Machine-learning estimates, not calculations

Task: estimate the ML-estimated HSE06 result for interstitial C next to interstitial Cu in 4H-SiC (space group P63mc).
Answer: binding energy for Cᵢ⁰ + Cuᵢ⁺¹ -> (Cᵢ–Cuᵢ)⁺¹ (positive if bound) 1.04 eV

Q: What does estimated HSE06 give for a magnesium atom occupying a hafnium lattice site paired with a fluorine interstitial defect in o-hafnium(IV) oxide (space group Pca2₁)?
A: The binding energy for Fermi level at the host's own trapped hole's level (positive if bound) is -0.26 eV.

Q: What does surrogate HSE06 give for an iodine atom occupying an oxygen lattice site paired with a beryllium interstitial defect in wurtzite zinc monoxide?
A: The binding energy for I_O⁺¹ + Beᵢ⁺² -> (I_O–Beᵢ)⁺³ (positive if bound) is -0.93 eV.

Task: estimate the ML-estimated HSE06 result for a carbon atom occupying a nitrogen lattice site paired with a strontium atom occupying an aluminum lattice site in 2H-aluminium nitride.
Answer: binding energy for C_N⁻¹ + Sr_Al⁻¹ -> (C_N–Sr_Al)⁻² (positive if bound) -0.88 eV

Q: What does ML-HSE06 give for a carbon interstitial defect paired with a lithium interstitial defect in diamond cubic elemental silicon?
A: The binding energy for Cᵢ⁻¹ + Liᵢ⁺¹ + e⁻ -> (Cᵢ–Liᵢ)⁻¹ (positive if bound) is 1.3 eV.

Q: What does ML-predicted HSE06 give for a sulfur atom occupying an oxygen lattice site paired with a vacancy on the aluminum sublattice in alpha-aluminum(III) oxide (space group R3̄c)?
A: The binding energy for E_F at midgap (positive if bound) is 1.02 eV.

Q: What does estimated HSE06 give for W on Ga's site next to a vacancy of O in β-Ga2O3 (space group C2/m)?
A: The binding energy for neutral defects (positive if bound) is 0.46 eV.

Task: estimate the ML-HSE06 result for a beryllium atom occupying a zinc lattice site paired with a scandium atom occupying a zinc lattice site in zinc-blende ZnTe.
Answer: binding energy for neutral defects (positive if bound) 0.12 eV

Q: What does ML-estimated HSE06 give for a lithium atom occupying a zirconium lattice site paired with zirconium on the oxygen site in hafnium zirconate (space group Pc) (ordered alloy phase)?
A: The binding energy for Li_Zr⁻³ + Zr_O⁻¹ -> (Li_Zr–Zr_O)⁻⁴ (positive if bound) is 0.49 eV.

Q: What does ML-HSE06 give for an iron atom occupying a magnesium lattice site paired with a carbon interstitial defect in magnesium monoxide (space group Fm3̄m)?
A: The binding energy for Fe_Mg⁺¹ + Cᵢ⁺⁴ -> (Fe_Mg–Cᵢ)⁺⁵ (positive if bound) is -1.95 eV.

Task: estimate the ML-predicted HSE06 result for an oxygen atom occupying an arsenic lattice site paired with a chlorine interstitial defect in zinc-blende gallium monoarsenide.
Answer: binding energy for O_As⁺¹ + Clᵢ⁺¹ -> (O_As–Clᵢ)⁺² (positive if bound) 0.68 eV

Task: estimate the surrogate HSE06 result for Nb on Si's site next to P on Si's site in α-quartz SiO2 (space group P3221).
Answer: binding energy for Nb_Si⁰ + P_Si⁺¹ -> (Nb_Si–P_Si)⁺¹ (positive if bound) 0.5 eV

Q: What does surrogate HSE06 give for a fluorine atom occupying an arsenic lattice site paired with a sulfur atom occupying an arsenic lattice site in zinc-blende aluminium arsenide?
A: The binding energy for neutral defects (positive if bound) is 0.99 eV.

Task: estimate the ML-HSE06 result for Ca on B's site next to Ga on B's site in h-BN (space group P63/mmc).
Answer: binding energy for Ca_B⁺¹ + Ga_B⁰ -> (Ca_B–Ga_B)⁺¹ (positive if bound) 0.84 eV

Q: What does estimated HSE06 give for interstitial C next to interstitial Li in diamond-cubic Ge (space group Fd-3m)?
A: The binding energy for E_F at midgap (positive if bound) is 0.66 eV.

Q: What does ML-predicted HSE06 give for a sodium atom occupying a gallium lattice site paired with a rhenium atom occupying a gallium lattice site in wurtzite gallium mononitride?
A: The binding energy for Na_Ga⁻² + Re_Ga⁺¹ -> (Na_Ga–Re_Ga)⁻¹ (positive if bound) is 1.27 eV.